Surrogate-model predictions

{"compound": "I4/mcm Ni2B(101)/P4/nmm Ta2Se(001)", "method": "estimated r2SCAN+rVV10", "work of separation (WoS) [J m⁻²]": 1.3}
{"compound": "F-43m GaSb(110) on P63/mmc K3Bi(10-10)", "method": "estimated r2SCAN+rVV10", "work of separation (WoS) [J m⁻²]": 0.39}
{"compound": "Fm-3m Pt(100)/P6/mmm ThNi2(0001)", "method": "estimated r2SCAN+rVV10", "work of separation (WoS) [J m⁻²]": 5.05}
{"compound": "R-3m Bi(01-12)/C2/c Pd5B2(201)", "method": "estimated r2SCAN+rVV10", "work of separation (WoS) [J m⁻²]": 1.93}
{"compound": "Ibam Ti6Ge5(010)/I4/mcm TlInSe2(110)", "method": "estimated r2SCAN+rVV10", "remark": "this method failed a lab check: work of separation", "work of separation (WoS) [J m⁻²]": 1.56}
{"compound": "Ca(001)/Ti2N(110) stack", "method": "estimated r2SCAN+rVV10", "remark": "this method has passed no lab check, and failed one on pairs that react", "interfacial cleavage energy [J m⁻²]": 1.83}
{"compound": "Pmmn CuTe(001)/Im-3m V(110)", "method": "estimated r2SCAN+rVV10", "work of separation (WoS) [J m⁻²]": 2.26}
{"compound": "Cmcm InVO4(010)/Fdd2 PdF4(110)", "method": "estimated r2SCAN+rVV10", "work of separation (WoS) [J m⁻²]": 2.12}
{"compound": "Pmn21 Cu2MgSiSe4(010)/Pnnm CaCl2(010)", "method": "estimated r2SCAN+rVV10", "work of separation (WoS) [J m⁻²]": 0.39}
{"compound": "CoAl(110)/graphite-structured C(0001) stack", "method": "estimated r2SCAN+rVV10", "remark": "this method failed its lab check", "interfacial cleavage energy [J m⁻²]": 0.31}
{"compound": "Pnma GeS(100)/I-42d CuInTe2(001)", "method": "estimated r2SCAN+rVV10", "work of separation (WoS) [J m⁻²]": 0.26}
{"compound": "NiAl(110)/Zr-terminated ZrB2(0001) stack", "method": "estimated r2SCAN+rVV10", "remark": "this method has passed no lab check, and failed one on pairs that react", "interfacial cleavage energy [J m⁻²]": 4.08}
{"compound": "P4/mbm Mo3B2(100)/P42/mnm RuO2(100)", "method": "estimated r2SCAN+rVV10", "work of separation (WoS) [J m⁻²]": 4.09}
{"compound": "Im-3m Ta(100) on P63/mmc Tm(10-10)", "method": "estimated r2SCAN+rVV10", "work of separation (WoS) [J m⁻²]": 3.14}
{"compound": "P42/mnm V8N(110)/Fm-3m NiO(100)", "method": "estimated r2SCAN+rVV10", "remark": "this method failed a lab check: work of separation", "work of separation (WoS) [J m⁻²]": 2.48}
{"compound": "I4/mcm Cr5B3(001) on P-3m1 CaI2(0001)", "method": "estimated r2SCAN+rVV10", "remark": "this method failed a lab check: work of separation", "work of separation (WoS) [J m⁻²]": 0.28}
{"compound": "P21/m Nb2Se3(10-1) on F-43m ZnSe(110)", "method": "estimated r2SCAN+rVV10", "remark": "this method failed a lab check: work of separation", "work of separation (WoS) [J m⁻²]": 0.32}
{"compound": "Pn-3m Cu2O(110)/Pnma SnS(100)", "method": "estimated r2SCAN+rVV10", "work of separation (WoS) [J m⁻²]": 1.16}
{"compound": "P-3m1 Ti2O(0001)/F-43m AlAs(111)A", "method": "estimated r2SCAN+rVV10", "remark": "this method failed a lab check: work of separation", "work of separation (WoS) [J m⁻²]": 2.93}
{"compound": "Cmce Ga(100)/R-3m TlBiTe2(0001)", "method": "estimated r2SCAN+rVV10", "remark": "this method failed a lab check: work of separation", "work of separation (WoS) [J m⁻²]": 0.51}
{"compound": "P63/mmc NiAs(10-11)/I4/mmm Y2BiO2(103)", "method": "estimated r2SCAN+rVV10", "work of separation (WoS) [J m⁻²]": 1.39}
{"compound": "Pm-3m NdHg(110)/R-3c LaCuO3(01-12)", "method": "estimated r2SCAN+rVV10", "work of separation (WoS) [J m⁻²]": 5.41}
{"compound": "Cu3Au(111) on TiO2(101) (anatase structure)", "method": "estimated r2SCAN+rVV10", "remark": "this method failed a lab check: a work of adhesion's change between two substrates", "interfacial cleavage energy [J m⁻²]": 0.72}
{"compound": "P6/mmm LaZn5(11-21)/Fddd RuAl2(111)", "method": "estimated r2SCAN+rVV10", "remark": "this method failed a lab check: work of separation", "work of separation (WoS) [J m⁻²]": 2.46}
{"compound": "R-3m Bi(0001)/P63/mmc BN(0001)", "method": "estimated r2SCAN+rVV10", "remark": "this method failed a lab check: work of separation", "work of separation (WoS) [J m⁻²]": 0.32}
{"compound": "I-42d MgSiAs2(001)/F-43m NbRuSb(100)", "method": "estimated r2SCAN+rVV10", "work of separation (WoS) [J m⁻²]": 2.3}
{"compound": "Cmcm NiB(111)/Fm-3m Pt(100)", "method": "estimated r2SCAN+rVV10", "work of separation (WoS) [J m⁻²]": 4.3}
{"compound": "Cmcm Zr3AlN(001)/R-3 CaSnF6(01-12)", "method": "estimated r2SCAN+rVV10", "remark": "this method failed a lab check: work of separation", "work of separation (WoS) [J m⁻²]": 3.38}
{"compound": "Fd-3m LuIr2(100)/F-43m ZnS(110)", "method": "estimated r2SCAN+rVV10", "remark": "this method failed a lab check: work of separation", "work of separation (WoS) [J m⁻²]": 1.75}
{"compound": "I4/mmm Bi2O2Se(103) on P-3m1 Ag2BaS2(0001)", "method": "estimated r2SCAN+rVV10", "work of separation (WoS) [J m⁻²]": 0.76}
{"compound": "Pnma Ru4Si3(001) on Pm-3m TiRe(110)", "method": "estimated r2SCAN+rVV10", "work of separation (WoS) [J m⁻²]": 4.85}
{"compound": "Cmcm TaB(001)/R-3m Y2C(0001)", "method": "estimated r2SCAN+rVV10", "work of separation (WoS) [J m⁻²]": 2.69}